Surrogate-model predictions

[ML-r2SCAN+rVV10] orthorhombic ruthenium diboride (110)/tetragonal copper gallium diselenide (101) interface (remark: this method failed a lab check: work of separation): separation work = 1.6 J m⁻²
[ML-r2SCAN+rVV10] cubic silver(111)/cubic PdGa(100) interface: separation work = 2 J m⁻²
[ML-r2SCAN+rVV10] P-3m1 MgAl2C2(0001) on R-3m KErTe2(10-11): separation work = 0.4 J m⁻²
[ML-r2SCAN+rVV10] cubic tantalum(110)/orthorhombic cesium lead bromide (010) interface (remark: this method failed a lab check: work of separation): separation work = 1.6 J m⁻²
[ML-r2SCAN+rVV10] tetragonal ditantalum silicide (211)/orthorhombic silicon disulfide (110) interface (remark: this method failed a lab check: work of separation): separation work = 0.9 J m⁻²
[ML-r2SCAN+rVV10] Pm-3m LaB6(111) on Fm-3m K2Pt(111) (remark: this method failed a lab check: work of separation): separation work = 0.8 J m⁻²
[ML-r2SCAN+rVV10] Fm-3m Li2S(111) on I-42d CuBS2(110): separation work = 0.4 J m⁻²
[ML-r2SCAN+rVV10] P6/mmm NbAu2(10-11) on R-3m RbSmS2(0001) (remark: this method failed a lab check: work of separation): separation work = 0.5 J m⁻²
[ML-r2SCAN+rVV10] Fd-3m Bi2Ir2O7(100) on I4/mmm NbGa3(112): separation work = 2.6 J m⁻²
[ML-r2SCAN+rVV10] rhodium(001) on top of zinc metatitanate (0001) (remark: this method failed a lab check: a work of adhesion's change between two substrates): ideal work of separation (W_sep) = 1.6 J m⁻²
[ML-r2SCAN+rVV10] hexagonal niobium disilicide (10-10)/cubic tantalum carbide (100) interface: separation work = 2.5 J m⁻²
[ML-r2SCAN+rVV10] hexagonal thallium indium disulfide (0001)/trigonal SrMg2As2(0001) interface: separation work = 0.3 J m⁻²
[ML-r2SCAN+rVV10] cubic SrHg(100)/tetragonal barium tritelluride (001) interface (remark: this method failed a lab check: work of separation): separation work = 2.2 J m⁻²
[ML-r2SCAN+rVV10] cubic strontium titanate (110)/tetragonal InGaP2(112) [zincblende (110)] interface: separation work = 1.2 J m⁻²
[ML-r2SCAN+rVV10] cubic platinum(100)/cubic FeNi3(100) interface: separation work = 5.3 J m⁻²
[ML-r2SCAN+rVV10] cubic zinc diselenide (100)/tetragonal lead tetrafluoride (001) interface: separation work = 0.9 J m⁻²
[ML-r2SCAN+rVV10] tetragonal iridium oxide (110)/hexagonal potassium bismuthide (10-11) interface (remark: this method failed a lab check: work of separation): separation work = 1.3 J m⁻²
[ML-r2SCAN+rVV10] Cmcm ScGe(111) on P4/nmm BaHCl(001) (remark: this method failed a lab check: work of separation): separation work = 0.6 J m⁻²
[ML-r2SCAN+rVV10] aluminum(111) on top of tantalum carbide (001) (remark: this method has passed no lab check, and failed one on pairs that react): ideal work of separation (W_sep) = 1.8 J m⁻²
[ML-r2SCAN+rVV10] cubic barium zirconate (110)/tetragonal lanthanum oxychloride (001) interface: separation work = 0.6 J m⁻²
[ML-r2SCAN+rVV10] cubic ScPd3(111)/cubic calcium sulfide (100) interface (remark: this method failed a lab check: work of separation): separation work = 1.2 J m⁻²
[ML-r2SCAN+rVV10] Pt(001) on BN(110) (zinc blende structure) (remark: this method failed its lab check): ideal work of separation (W_sep) = 1.8 J m⁻²
[ML-r2SCAN+rVV10] rhombohedral copper gallium oxide (01-12)/cubic calcium sulfide (100) interface: separation work = 0.7 J m⁻²
[ML-r2SCAN+rVV10] Imm2 Cu2SnTe3(010) on Fm-3m Cu(111): separation work = 1.3 J m⁻²
[ML-r2SCAN+rVV10] rhenium(0001) on top of 4H-structured silicon carbide (10−10) (remark: this method failed its lab check): ideal work of separation (W_sep) = 3.6 J m⁻²
[ML-r2SCAN+rVV10] trigonal barium zincate (0001)/hexagonal tungsten diselenide (0001) interface: separation work = 0.4 J m⁻²
[ML-r2SCAN+rVV10] cubic tantalum carbide (100)/trigonal BaMg2P2(0001) interface (remark: this method failed a lab check: work of separation): separation work = 1 J m⁻²
[ML-r2SCAN+rVV10] trigonal SrZn2P2(0001)/cubic beryllium sulfide (111)B interface: separation work = 1.2 J m⁻²
[ML-r2SCAN+rVV10] cubic vanadium dihydride (111)/orthorhombic Cr3C(010) interface: separation work = 4.6 J m⁻²
[ML-r2SCAN+rVV10] cubic TbHg(100)/orthorhombic zinc germanium nitride (100) interface (remark: this method failed a lab check: work of separation): separation work = 2.9 J m⁻²
[ML-r2SCAN+rVV10] Fm-3m ThSe(100) on P6/mmm YSi2(10-10): separation work = 1.4 J m⁻²
[ML-r2SCAN+rVV10] Pm-3n Nb3Pt(100) on P63mc AlN(11-20) (remark: this method failed a lab check: work of separation): separation work = 3.1 J m⁻²